## barium lanthanum copper oxide (BaLaCuO<sub>4</sub>) (I4mm)
ML-PBE0 results
static k value: 29.0

## P-3m1 CaO2H2(0001) on P21/c La2SiO5(10-1)
ML-r²SCAN+rVV10 with HSE06 band edges results
valence band discontinuity ΔE<sub>v</sub> (positive if higher in the film): -0.43 eV

## TiSb<sub>2</sub>(101) (I4/mcm) contact to Rb<sub>2</sub>CaH<sub>4</sub>(001) (I4/mmm)
ML-r²SCAN+rVV10 with HSE06 band edges results
remark: this method failed a lab check
Schottky barrier Φ<sub>n</sub>: 1.56 eV

## zirconium tantalum sulfide (ZrTa<sub>2</sub>S) (Cmcm)
ML-r2SCAN meta-GGA results
bulk modulus: 177 GPa

## Ho<sub>2</sub>Ta<sub>3</sub>Cr<sub>3</sub>Ga<sub>4</sub>Ge<sub>12</sub> (I4/mmm)
ML-r2SCAN meta-GGA results
shear modulus: 84 GPa

## amorphous W42Ta33Se25 oxide
ML-r2SCAN meta-GGA results
remark: a learned potential made the glass
ε(0): 14.0

## Nb<sub>3</sub>Pt electrode on a-HfO<sub>2</sub>, with 7 interfacial O atoms per nm²
ML-r2SCAN meta-GGA results
remark: a learned potential made the glass; this method failed a lab check
eWF: 4.24 eV

## NiAsTe (P213), (110) surface
ML-r2SCAN meta-GGA results
WF: 4.92 eV

## junction between In<sub>0.1875</sub>Al<sub>0.0625</sub>Ga<sub>0.75</sub>As and In<sub>0.25</sub>Al<sub>0.75</sub>As<sub>0.25</sub>P<sub>0.75</sub>, coherently strained to (001)-oriented InP
ML-HSE06 with spin–orbit coupling results
remark: this method failed a lab check
valence band discontinuity ΔE<sub>v</sub> (positive if higher in the first layer): 0.55 eV

## a-Te<sub>0.6</sub>Si<sub>0.4</sub>
ML-HSE06 hybrid DFT results
remark: a learned potential made the glass
predicted electronic gap not counting tail states: 1.78 eV

## Ta<sub>2</sub>C(0001) (P-3m1) with a ZrB<sub>2</sub>(0001) (P6/mmm) overlayer
ML-r²SCAN+rVV10 results
remark: this method failed a lab check
separation work: 6.92 J m⁻²

## (110)-oriented MgBeB<sub>4</sub>C<sub>4</sub> surface (Cm)
ML-r²SCAN+rVV10 results
ionisation energy: 4.64 eV